However they are worded, all statements below give machine-learned estimates of the named method's results, not calculations or measurements. Some random noise has been added.

With exchange and correlation described by ML-estimated HSE06, the neutral complex binding energy for a pair of adjacent defects in SiGe comprising B substituting for Si and Cd on the Ge sublattice is 0.2 eV.
At the ML-estimated HSE06 level, the total binding energy (neutral cluster relative to all its separate neutral parts, positive if bound) for the dopant-decorated vacancy AsZnV in Si is 3.7 eV.
Result for one N atom in place of a host Ge atom paired with an extra Nb atom between lattice sites at nearest-neighbour distance in SiGe (F-43m), ML-estimated HSE06 level, binding energy (cost of moving the two defects far apart, all species neutral): 1.8 eV.
When Br occupying one Ge site immediately neighbouring the Ba_Si substitutional defect in SiGe, ordered as zinc blende (the real alloy is random) is treated with ML-estimated HSE06, the neutral binding energy (referenced to the two isolated neutral defects, positive if pairing is favoured) is about 3.62 eV.
Entry for a pair of adjacent defects in SiGe, ordered as zinc blende (the real alloy is random) comprising Br on the Ge sublattice and a single Mg atom replacing Ge: ML-estimated HSE06 defect-pair binding energy (all species neutral, positive for attraction) = 1.9 eV.
For the trap binding energy (last interstitial only, all species neutral, positive if trapped) for the defect in Ge (Fd-3m) made by adding Co at an interstitial site to the vacancy-dopant cluster BiV, the ML-estimated HSE06 value is 3.2 eV.
Going by ML-estimated HSE06, the cluster binding energy (isolated neutral vacancy and dopants minus the neutral cluster) for a vacancy decorated with two C and two Be on adjacent substitutional sites in Ge (Fd-3m) should be 1.2 eV.
The ML-estimated HSE06 prediction for the incremental interstitial binding energy of an extra Na atom between lattice sites bound to a cluster of three Se substituted next to a vacancy in silicon (remark: all defects neutral) is 2.4 eV.
We report the ML-estimated HSE06 binding energy (drop in energy from two distant neutral defects to one neutral pair) for the nearest-neighbour pair of Sb substituting for Si and P occupying one Si site in silicon as 0.31 eV.
